Estimated by a model fitted to DFT

Task: estimate the surrogate r²SCAN+rVV10 result for Pm-3m SrTiO3(110) on R-3m Sr2NBr(10-14).
Answer: work of separation 0.67 J/m²

Q: What does surrogate r²SCAN+rVV10 give for a film of stannite-type Cu₂CdSnTe₄(001) on cubic magnesium selenide (100)?
A: The work of separation is 0.35 J/m².

Task: estimate the surrogate r²SCAN+rVV10 result for a film of orthorhombic zirconium monosilicide (010) on hexagonal SrAgP(10-10) (remark: this method failed a lab check: work of separation).
Answer: work of separation 0.94 J/m²

Q: What does surrogate r²SCAN+rVV10 give for a film of bct indium(101) on hexagonal zirconium(10-11)?
A: The work of separation is 2.8 J/m².

Task: estimate the surrogate r²SCAN+rVV10 result for a film of tetragonal copper gallium diselenide (101) on cubic SnF₃(110).
Answer: work of separation 0.5 J/m²

Q: What does surrogate r²SCAN+rVV10 give for a film of tetragonal dicobalt boride (101) on bct indium(001)?
A: The work of separation is 2.52 J/m².

Q: What does surrogate r²SCAN+rVV10 give for Pb(001) on Al-ended LiAlO2(101) (γ-LiAlO2 structure) (remark: this method failed a lab check: a work of adhesion's change between two substrates)?
A: The work of separation is 0.56 J/m².

Q: What does surrogate r²SCAN+rVV10 give for a film of rhombohedral MgPdF₆(01-12) on rhombohedral lanthanum aluminate (0001)?
A: The work of separation is 0.99 J/m².

Q: What does surrogate r²SCAN+rVV10 give for TiN(001) on Al2O3(01−12) (corundum structure) (remark: this method failed a lab check: a work of adhesion's change between two substrates)?
A: The work of separation is 1.17 J/m².

Task: estimate the surrogate r²SCAN+rVV10 result for a film of hexagonal hafnium(0001) on orthorhombic Pd₇Se₄(110).
Answer: work of separation 4.16 J/m²

Task: estimate the surrogate r²SCAN+rVV10 result for Cmcm NiB(010) on P42/mnm IrO2(110).
Answer: work of separation 1.78 J/m²

Q: What does surrogate r²SCAN+rVV10 give for a film of orthorhombic Ir₂Si(010) on orthorhombic zirconium monosilicide (010)?
A: The work of separation is 4.92 J/m².

Task: estimate the surrogate r²SCAN+rVV10 result for a film of hexagonal hafnium(0001) on tetragonal CuMnAs(100).
Answer: work of separation 3.37 J/m²

Q: What does surrogate r²SCAN+rVV10 give for a film of orthorhombic Hf₃AlN(001) on orthorhombic nickel monosilicide (111)?
A: The work of separation is 4.64 J/m².

Q: What does surrogate r²SCAN+rVV10 give for a film of MgCu2-type ZrW₂(110) on hexagonal Nb₄AlC₃(0001)?
A: The work of separation is 4.65 J/m².

Task: estimate the surrogate r²SCAN+rVV10 result for a film of rhombohedral PdCoO₂(01-15) on 3C-Ag(100).
Answer: work of separation 2.05 J/m²